{"compound": "Sc₅Sb₄Te", "space_group": "#71", "method": "ML-r2SCAN+rVV10", "remark": "without LO-TO splitting", "highest-frequency Γ mode without LO–TO splitting [cm-1]": 243}
{"compound": "Ba₂GeS₄", "space_group": "#40", "method": "ML-r2SCAN+rVV10", "me* [mₑ]": 0.70}
{"compound": "Ni(001) on V-ended SrVO3(001) (cubic perovskite structure)", "method": "ML-r2SCAN+rVV10", "remark": "this method failed a lab check", "work of separation (WoS) [J m-2]": 2.31}
{"compound": "amorphous B49Si27Al24 oxide", "method": "ML-r2SCAN+rVV10", "remark": "a learned potential made the glass", "E_form [eV per atom]": -2.79}
{"compound": "melt-quenched amorphous 63HfO₂-22TiO₂-15ZrO₂ (mol%)", "method": "ML-r2SCAN+rVV10", "remark": "a learned potential made the glass", "Young's modulus [GPa]": 143}
{"compound": "Rb2LiInP2", "space_group": "Ibam", "method": "ML-HSE06", "optical permittivity ε_opt": 5.96}
{"compound": "Ag₂ZnNb₂F₁₄", "space_group": "#2", "method": "ML-HSE06", "optical permittivity ε_opt": 2.37}
{"compound": "SnTiCl6", "space_group": "P-31c", "method": "ML-HSE06", "predicted band gap [eV]": 2.11}
{"compound": "Ag₄HfTe₄", "space_group": "#121", "method": "ML-r2SCAN+rVV10", "ΔHf [eV per atom]": -0.32}
{"compound": "junction between Al₀.₆₈₇₅Ga₀.₃₁₂₅As₀.₇₅P₀.₂₅ and In₀.₃₇₅Ga₀.₆₂₅As₀.₀₆₂₅P₀.₉₃₇₅, (001) orientation, at the in-plane lattice constant of GaAs", "method": "ML-HSE06 with spin–orbit coupling", "remark": "this method failed a lab check", "Ev(first layer) - Ev(second layer) [eV]": -0.05}
{"compound": "MgFeAgSb₈Pd₇", "space_group": "#115", "method": "ML-r²SCAN", "B0 [GPa]": 98}
{"compound": "MgCdBe2S4", "space_group": "Pc", "method": "ML-r2SCAN+rVV10", "B0 [GPa]": 78}
{"compound": "monoclinic CoAs₂", "system": "hydrogen interstitial, in the growth regime where the defect forms most readily", "method": "ML-r2SCAN with HSE06 band edges", "remark": "further charges may be stable", "energy of defect formation with the Fermi level at the gap centre [eV]": 1.48}
{"compound": "InP/Al0.5Ga0.5As0.25Sb0.75 on GaSb(110)", "method": "ML-HSE06 with spin–orbit coupling", "remark": "this method failed a lab check", "Ev(first layer) - Ev(second layer) [eV]": -0.61}
{"compound": "Cu₃BiP₂S₆", "space_group": "#43", "system": "temperature: 300", "method": "ML-r2SCAN+rVV10", "average lattice thermal conductivity κL at 300 K without isotope scattering (Boltzmann transport equation, r2SCAN) [W m⁻¹ K⁻¹]": 0.88}
{"compound": "melt-quenched amorphous 48.1CaO–42.6SiO₂–9.3Al₂O₃ (mol%)", "method": "ML-r²SCAN", "remark": "a learned potential made the glass", "E_form [eV per atom]": -3.19}